Values estimated by a neural network.

Within ML-r²SCAN, Ti$_{10}$Se$_3$As$_3$ in P-62m, hexagonal (remark: probably metallic, and in good metals electrons carry most of the heat) is found to have a glass limit of κ$_{lat}$ of 1.04 W m-1 K-1.
TiV$_2$Cr$_3$Ga$_3$ in P-62m, hexagonal was studied in ML-r²SCAN (remark: probably metallic, and in good metals electrons carry most of the heat), where its glass limit of κ$_{lat}$ equals 1.16 W m-1 K-1.
Ru4SrZn5 in P4/mmm was studied in ML-r²SCAN (remark: probably metallic, and in good metals electrons carry most of the heat), where its glass limit of κ$_{lat}$ equals 0.806 W m-1 K-1.
CsLaO$_2$ in R-3m, rhombohedral was studied in ML-r²SCAN, where its glass limit of κ$_{lat}$ equals 0.653 W m-1 K-1.
Within ML-r²SCAN+rVV10, Ge$_5$InS$_2$ in I4/mmm, tetragonal (remark: probably metallic, and in good metals electrons carry most of the heat) is found to have a glass limit of κ$_{lat}$ of 0.699 W m-1 K-1.
Within ML-r²SCAN, hexagonal Sr2AuZnSn2 in P-6m2 (remark: probably metallic, and in good metals electrons carry most of the heat) is found to have a glass limit of κ$_{lat}$ of 0.442 W m-1 K-1.
Zr$_2$Nb$_2$Al$_2$SiC in C2, monoclinic was studied in ML-r²SCAN (remark: probably metallic, and in good metals electrons carry most of the heat), where its glass limit of κ$_{lat}$ equals 1.26 W m-1 K-1.
Co$_8$Pd in I4/mmm, tetragonal was studied in ML-r²SCAN (remark: probably metallic, and in good metals electrons carry most of the heat), where its glass limit of κ$_{lat}$ equals 1.36 W m-1 K-1.
CuPdB in Fdd2 was studied in ML-r²SCAN (remark: probably metallic, and in good metals electrons carry most of the heat), where its glass limit of κ$_{lat}$ equals 1.19 W m-1 K-1.
Within ML-r²SCAN, Zn$_2$Te$_3$PbSe$_7$ in I-4, tetragonal is found to have a glass limit of κ$_{lat}$ of 0.351 W m-1 K-1.
Y$_3$Mg$_3$Al$_7$Pd$_2$Pt in P4, tetragonal was studied in ML-r²SCAN (remark: probably metallic, and in good metals electrons carry most of the heat), where its glass limit of κ$_{lat}$ equals 0.90 W m-1 K-1.
ZrV$_2$Zn$_5$ in I4/mmm, tetragonal was studied in ML-r²SCAN (remark: probably metallic, and in good metals electrons carry most of the heat), where its glass limit of κ$_{lat}$ equals 0.99 W m-1 K-1.